# Output of a DFT surrogate for materials that may not exist (not first-principles results)

Within ML-r²SCAN+rVV10 with HSE06 band edges, TlLaS2(0001) [R-3m] covered by MoSi2(110) [I4/mmm] (remark: this method failed a lab check) is found to have an electron injection barrier of 1.18 eV.
Within ML-r²SCAN+rVV10 with HSE06 band edges, Al3NO7(11-20) [R3m] covered by Au(110) [Fm-3m] (remark: this method failed a lab check) is found to have an electron injection barrier of 1.69 eV.
Within ML-r²SCAN+rVV10 with HSE06 band edges, ScAl3N4(010) [Cm] [wurtzite (11-20)] covered by YZn(100) [Pm-3m] (remark: this method failed a lab check) is found to have an electron injection barrier of 2.10 eV.
Within ML-r²SCAN+rVV10 with HSE06 band edges, Ca3PN(110) [Pm-3m] covered by HfN(100) [Fm-3m] (remark: this method failed a lab check) is found to have an electron injection barrier of 0.82 eV.
PrOCl(001) [P4/nmm] covered by Zr(10-10) [P6_3/mmc] was studied in ML-r²SCAN+rVV10 with HSE06 band edges (remark: this method failed a lab check; 4f levels left out), where its electron injection barrier equals 1.35 eV.
Within ML-r²SCAN+rVV10 with HSE06 band edges, ScVO4(101) [I4_1/amd] covered by NbSi2(10-10) [P6_222] (remark: this method failed a lab check) is found to have an electron injection barrier of 0.30 eV.
Within ML-r²SCAN+rVV10 with HSE06 band edges, CdF2(110) [Fm-3m] covered by Cu3Al(001) [Pmmn], lattice match 2 (remark: this method failed a lab check) is found to have an electron injection barrier of 0.20 eV.
RbTbSe2(11-20) [R-3m] covered by LaSn3(100) [Pm-3m], lattice match 2 was studied in ML-r²SCAN+rVV10 with HSE06 band edges (remark: this method failed a lab check; 4f levels left out), where its electron injection barrier equals 0.54 eV.
Within ML-r²SCAN+rVV10 with HSE06 band edges, Sr2In2O5(100) [Ima2] covered by Ru2Si(001) [Pnma] (remark: this method failed a lab check) is found to have an electron injection barrier of 0.65 eV.
P4/mmm PdHg(101) on Pnma LaInO3(100) was studied in ML-r²SCAN+rVV10 with HSE06 band edges (remark: this method failed a lab check), where its electron injection barrier equals 1.83 eV.
Sc2Si2O7(110) [C2/m] covered by RhSi(111) [P2_13] was studied in ML-r²SCAN+rVV10 with HSE06 band edges (remark: this method failed a lab check), where its electron injection barrier equals 1.87 eV.
Within ML-r²SCAN+rVV10 with HSE06 band edges, Cmcm TiSi2(010) on Pnma Sb2Se3(101) (remark: this method failed a lab check) is found to have an electron injection barrier of 0.46 eV.
Ge2ON2(100) [Cmc2_1] covered by Na(110) [Im-3m] was studied in ML-r²SCAN+rVV10 with HSE06 band edges (remark: this method failed a lab check), where its electron injection barrier equals 1.37 eV.
Within ML-r²SCAN+rVV10 with HSE06 band edges, Fm-3m NdSe(100) on R-3m MgB9N(0001) (remark: this method failed a lab check; 4f levels left out) is found to have an electron injection barrier of 1.06 eV.
I4/mcm Mo5Si3(110) on Fm-3m CaS(100) was studied in ML-r²SCAN+rVV10 with HSE06 band edges (remark: this method failed a lab check), where its electron injection barrier equals 0.69 eV.
CsGeI3(11-20) [R3m] covered by HfTe3(001) [P2_1/m], lattice match 2 was studied in ML-r²SCAN+rVV10 with HSE06 band edges (remark: this method failed a lab check), where its electron injection barrier equals 0.75 eV.
Within ML-r²SCAN+rVV10 with HSE06 band edges, Mg2Sn(110) [Fm-3m] covered by Nb5Te4(100) [I4/m] (remark: this method failed a lab check) is found to have an electron injection barrier of 0.19 eV.
Within ML-r²SCAN+rVV10 with HSE06 band edges, BaMg2Sb2(10-11) [P-3m1] covered by In(110) [I4/mmm] (remark: this method failed a lab check) is found to have an electron injection barrier of 0.63 eV.
P4/mmm MnGa(001) on Fdd2 PtF4(010) was studied in ML-r²SCAN+rVV10 with HSE06 band edges (remark: this method failed a lab check), where its electron injection barrier equals 1.34 eV.
Sr4P2O(001) [I4/mmm] covered by Nb3Ge(111) [Pm-3n] was studied in ML-r²SCAN+rVV10 with HSE06 band edges (remark: this method failed a lab check), where its electron injection barrier equals 0.28 eV.
Within ML-r²SCAN+rVV10 with HSE06 band edges, CdF2(110) [Fm-3m] covered by ScNi2(110) [Fd-3m] (remark: this method failed a lab check) is found to have an electron injection barrier of 0.06 eV.
Within ML-r²SCAN+rVV10 with HSE06 band edges, P63/mmc Ru(0001) on R-3m CaGa2As2(11-20) (remark: this method failed a lab check) is found to have an electron injection barrier of 0.64 eV.
Pm-3m ZrRu(110) on F-43m BAs(100) was studied in ML-r²SCAN+rVV10 with HSE06 band edges (remark: this method failed a lab check), where its electron injection barrier equals 1.26 eV.
Cmcm ZrSi2(001) on C2/m As2Te3(001) was studied in ML-r²SCAN+rVV10 with HSE06 band edges (remark: this method failed a lab check), where its electron injection barrier equals 0.22 eV.